ML-DFT (r2SCAN) gives Mg$_3$AlFO$_4$ in Pnma, No. 62 (at 300 K) an isotopically pure lattice thermal conductivity of 11.4 W/(m K). ML-DFT (r2SCAN) gives a-Al$_{0.57}$Lu$_{0.13}$Mo$_{0.04}$B$_{0.26}$ (remark: a learned potential made the glass) a density of 5.16 g/cm³. ML-DFT (r2SCAN) gives LiSrPO$_4$ in P6$_1$, No. 169 an electron effective mass of 0.54 electron masses. ML-r2SCAN+rVV10 gives non-crystalline Te$_{0.9}$Ag$_{0.1}$ (remark: a learned potential made the glass) a Young's modulus of 24.2 GPa. ML-DFT (r2SCAN) predicts that a neutral Ca vacancy in Ca4PtAl3 in Pmm2 (Ca-rich) has a formation energy of 1.86 eV. ML-DFT (r2SCAN) predicts that the interchange of one Pd atom and one Ni atom in Pd$_3$Ni$_{20}$B$_6$ in Fm$\bar{3}$m, No. 225 (charge: 0) has an energy to exchange two nearby atoms of 0.14 eV. ML-r2SCAN+rVV10 with HSE06 band edges predicts that the t-HfO$_2$(100)/Cu$_2$SnS$_3$(010) heterointerface, coincidence cell 2 has a valence offset (film less substrate) of -3.35 eV. ML-DFT (r2SCAN) predicts that Hf2Au on α-Ga2O3(0001) has an interface energy of -4.33 J/m². ML-r2SCAN+rVV10 with HSE06 band edges gives an YGe$_3$(021) contact to Mg$_2$Sn(111) (remark: this method failed a lab check) an electron barrier of 0.18 eV. an ML model of the study of a defect (r2SCAN, against HSE06's band edges) gives the $\mathrm{N_{O}}$ defect in ZnH$_2$C$_4$O$_4$ in C2/c, No. 15 (remark: further charges may be stable) a defect's formation energy in mid-gap, under the growth that favours it of 2.80 eV. ML-DFT (r2SCAN) gives Ti$_4$Ta$_2$Al$_3$N$_3$ in C2/c, No. 15 a formation energy of -1.15 eV per atom. ML-r2SCAN+rVV10 with HSE06 band edges predicts that the RbMnF$_3$(100)/PtS(101) heterointerface has a valence offset (film less substrate) of -1.34 eV. ML-DFT (r2SCAN) predicts that ScNi$_4$Fe$_2$Si in R$\bar{3}$m, No. 166 has a plasma frequency of 3.95 eV. ML-r2SCAN+U on a learned potential's paths predicts that Cd vacancy diffusion in V$_2$Cd$_3$Bi$_6$Se$_7$O$_8$ in I4/mmm, No. 139 (ion charge: 2, path: the easiest) has a migration barrier of 1.14 eV. ML-DFT (r2SCAN) predicts that La in Rh at 500 K has a free energy of segregation to grain boundaries of -1.81 eV. ML-DFT (r2SCAN) gives Tb3Ga3PdRh2 in C2 a phonon-limited resistivity at 300 K of 68 μΩ cm. ML-DFT (r2SCAN) gives Cr$_4$Ti$_3$ in P$\bar{6}$, No. 174 a formation energy of 0.05 eV per atom. ML-r2SCAN+rVV10 predicts that CsGe$_2$Bi$_3$Se$_5$S$_2$ in R$\bar{3}$m, No. 166 (at 300 K) has an isotopically pure lattice thermal conductivity of 1.04 W/(m K). ML-r2SCAN with hybrid band edges gives an amorphous Lu$_{0.6}$Ga$_{0.4}$O$_{1.09}$N$_{0.27}$/InAs stack (remark: a learned potential made the glass; this method failed a lab check) an electron barrier of 2.39 eV. ML-r2SCANh gives PbMg$_8$Cd$_7$O$_{16}$ in F$\bar{4}$3m, No. 216 a predicted band gap of 1.29 eV. ML-r2SCAN with HSE06 band edges predicts that the $\mathrm{Lu_{Rh}}$ defect in Lu$_9$Bi$_4$Rh$_3$S$_4$O$_{20}$ in R3m, No. 160 (remark: further charges may be stable) has a transition level above valence band (0/-1) of 2.09 eV. ML-hybrid DFT (HSE06) gives VIr$_4$Ni$_2$Al in P4/mmm, No. 123 a predicted band gap of 0.00 eV. ML-DFT (r2SCAN) gives the (10$\bar{1}$) surface of Ga$_2$SiO$_5$ in P2$_1$/m, No. 11 an ionization energy of 7.88 eV. ML-DFT (r2SCAN) gives Sc$_2$PdPt$_2$Zn in Ibam, No. 72 a formation energy of -0.99 eV per atom.